At the ML-r2SCAN level, triclinic WNi2O5 [P-1, no. 2] (remark: without LO-TO splitting) shows a highest zone-center phonon of 888 cm⁻¹. According to ML-r2SCAN, the YIr2/InP(110) metal-semiconductor junction has an interface energy of 0.24 J/m². At the ML-r2SCAN level, orthorhombic Pd2ScP [Cmcm, no. 63] shows a plasma frequency of 3.68 eV. At the ML-r2SCAN level, monoclinic Sr2C2O4 [P21/c, no. 14] shows an electron effective mass of 3.0 electron masses.